According to an ML model of a dielectric-dependent hybrid with spin–orbit coupling, a β-Ga1.5Al0.5O3/β-Al0.25In0.25Ga1.5O3 heterostructure on a (001) β-Al1.25In0.25Ga0.5O3 substrate (remark: this method failed a lab check) has a valence band discontinuity ΔE_v (positive if higher in β-Al0.5Ga1.5O3) of -0.02 eV.
At the ML model of a dielectric-dependent hybrid with spin–orbit coupling level, β-Al0.75Ga1.25O3/β-Al1.5Ga0.5O3 on β-Al0.25Ga1.75O3(010) (remark: this method failed a lab check) shows a valence band discontinuity ΔE_v (positive if higher in β-Al0.75Ga1.25O3) of 0.15 eV.
According to an ML model of a dielectric-dependent hybrid with spin–orbit coupling, a Ca0.5Sr0.5SnO3/LaLu0.5Al0.5O3 heterostructure on a (001) NdScO3 substrate (remark: this method failed a lab check) has a valence band discontinuity ΔE_v (positive if higher in Sr0.5Ca0.5SnO3) of -1.00 eV.
According to an ML model of a dielectric-dependent hybrid with spin–orbit coupling, β-AlIn0.5Ga0.5O3/β-Al1.5In0.25Ga0.25O3 on β-Al0.25In0.25Ga1.5O3(001) (remark: this method failed a lab check) has a valence band discontinuity ΔE_v (positive if higher in β-AlIn0.5Ga0.5O3) of 0.29 eV.
At the ML model of a dielectric-dependent hybrid with spin–orbit coupling level, a Ca0.5Sr0.5SnO3/SrTiO3 heterostructure on a (001) NdGaO3 substrate (remark: this method failed a lab check) shows a valence band discontinuity ΔE_v (positive if higher in Sr0.5Ca0.5SnO3) of -1.00 eV.
At the ML model of a dielectric-dependent hybrid with spin–orbit coupling level, a NaSbO3/YInO3 heterostructure on a (001) SrTiO3 substrate (remark: this method failed a lab check) shows a valence band discontinuity ΔE_v (positive if higher in NaSbO3) of -1.05 eV.
At the ML model of a dielectric-dependent hybrid with spin–orbit coupling level, PbTiO3/LaAl0.25Sc0.75O3 on AgTaO3(001) (remark: this method failed a lab check) shows a valence band discontinuity ΔE_v (positive if higher in PbTiO3) of 1.05 eV.
According to an ML model of a dielectric-dependent hybrid with spin–orbit coupling, a SrSnO3/K0.5Ag0.5Ta0.5Nb0.5O3 heterostructure on a (001) Sr0.5Pb0.5HfO3 substrate (remark: this method failed a lab check) has a valence band discontinuity ΔE_v (positive if higher in SrSnO3) of -0.85 eV.
At the ML model of a dielectric-dependent hybrid with spin–orbit coupling level, K0.5Ag0.5NbO3/KNbO3 on Sr0.5Ca0.5SnO3(001) (remark: this method failed a lab check) shows a valence band discontinuity ΔE_v (positive if higher in K0.5Ag0.5NbO3) of 0.25 eV.
At the ML model of a dielectric-dependent hybrid with spin–orbit coupling level, an Ag0.5K0.5TaO3/K0.5Ag0.5Nb0.25Sb0.75O3 heterostructure on a (001) GdScO3 substrate (remark: this method failed a lab check) shows a valence band discontinuity ΔE_v (positive if higher in K0.5Ag0.5TaO3) of 0.04 eV.
At the ML model of a dielectric-dependent hybrid with spin–orbit coupling level, β-Al1.25Ga0.75O3/β-Al1.25In0.25Ga0.5O3 on β-AlScO3(010) (remark: this method failed a lab check) shows a valence band discontinuity ΔE_v (positive if higher in β-Al1.25Ga0.75O3) of 0.06 eV.
At the ML model of a dielectric-dependent hybrid with spin–orbit coupling level, β-Al0.75In0.5Ga0.75O3/β-Al1.25In0.25Ga0.5O3 on β-Al1.25In0.25Ga0.5O3(−201) (remark: this method failed a lab check) shows a valence band discontinuity ΔE_v (positive if higher in β-Al0.75In0.5Ga0.75O3) of 0.45 eV.